compound  space group  case  method  remark  result
GaAs/Al0.1875In0.8125As heterostructure, coherently strained to (001)-oriented GaAs  -  -  ML-HSE06 + spin-orbit coupling  this method failed a lab check  conduction-band edge of In0.8125Al0.1875As above that of GaAs -0.32 eV
Zn2MgS3  Imm2  substitutional aluminum on the magnesium site, optimal growth conditions for forming the defect  ML-r2SCAN+rVV10 with HSE06 band edges  further charges may be stable  defect formation energy at mid-gap -0.50 eV
BiScO3/BiAlO3 heterostructure, coherently strained to (001)-oriented LaAlO3  -  -  an ML model of a dielectric-dependent hybrid + spin-orbit coupling  this method failed a lab check  valence-band edge of BiScO3 above that of BiAlO3 0.33 eV
Hf2NaSe4  P2_1/m  -  ML-r²SCAN  -  formation energy from the elements -1.53 eV atom⁻¹
glassy GeAsSe (atomic ratio Ge:As:Se = 3:27:70)  -  -  ML-r2SCAN+rVV10  a learned potential made the glass  density 4.34 g/cm³
HfMo2–InAlAs2(001) interface  -  -  ML-r2SCAN with HSE06 band edges  this method failed a lab check  n-SBH 0.51 eV
NaBaMn4As4  P4/mmm  -  ML-r²SCAN  -  formation energy from the elements -0.75 eV atom⁻¹
GaTi3B  Pm-3m  single Ga ↔ Ti site swap, charge: 0  ML-r²SCAN  -  total energy change on exchanging the positions of two nearby atoms 3.09 eV
Sc4AgIn  Cmmm  -  ML-r²SCAN  -  predicted Eg 0.00 eV
VSrH7  P2_1/m  single V ↔ Sr site swap, charge: 0  ML-r²SCAN  -  total energy change on exchanging the positions of two nearby atoms 5.10 eV
LaTlSiS4  P2_1  -  ML-r2SCAN+rVV10  -  me* 1.30 m0
orthorhombic Si2CN4(100)/orthorhombic perovskite NdGaO3(110) heterointerface  -  -  ML-r2SCAN+rVV10 with HSE06 band edges  4f levels left out  valence-band edge of Si2CN4 above that of NdGaO3 1.11 eV
BiAlO3/CaGe0.5Sn0.5O3 heterostructure, coherently strained to (001)-oriented CaTiO3  -  -  an ML model of a dielectric-dependent hybrid + spin-orbit coupling  this method failed a lab check  valence-band edge of BiAlO3 above that of CaSn0.5Ge0.5O3 1.55 eV
amorphous SiO2/HfO2 stack with an oxide layer whose cations are 75% gallium and 25% niobium  -  -  ML-r²SCAN  a learned potential made the glass; this method failed a lab check; the HfO2 is largely crystalline  Vth shift 0.091 V
PdFr2I2Cl4  I4/mmm  -  ML-r2SCAN and r2SCAN+rVV10  -  low-frequency dielectric constant 16.3
SnMnO4H  Pc  (010) facet  ML-r2SCAN+rVV10  -  surface energy γ 1.38 J m⁻²